A machine-learned model estimated all of the following values to approximate the stated functional; they are not calculations or measurements. Some random noise has been added.

For Cu(111) bonded to ZrC(001) with 9.0 atoms/nm² of Cr in between (remark: not checked against measurements), the surrogate r²SCAN work of separation (relaxed, with the impurity staying on whichever surface gives the lower energy) is about 2.77 J/m².
Checked the surrogate HSE binding energy of the complex (neutral defects, isolated defects minus complex) for the $\mathrm{B_{i}}$–$\mathrm{Bi_{N}}$ complex in hexagonal BN and got about 4.0 eV.
With the surrogate HSE functional, the binding energy (positive = bound) for neutral pair from neutral constituents for the In<sub>Hf</sub>-Se<sub>O</sub> complex in monoclinic HfO<sub>2</sub> works out to 1.4 eV.
Result for a complex of one vacancy and four Mg on adjoining lattice sites in diamond cubic silicon (Fd-3m) after capturing a single Mn interstitial, surrogate HSE level, interstitial detachment energy (cost of moving the added interstitial far from the cluster, all species neutral): 2.6 eV.
The predicted interfacial work of separation for the Os(0001)/B-terminated TiB2(0001) interface after the addition of O at an areal density of 5.4 nm^-2 (remark: this method has passed no lab check, and failed one on pairs that react), using surrogate r2SCAN+rVV10, is about 1.60 J/m².
According to surrogate r²SCAN, the dopant segregation energy for the F interstitial in the interfacial region of a-Nb0.9Ti0.1O2.45/SiGe(100) (remark: an idealized interface; a learned potential made the glass) equals about -1.3 eV.
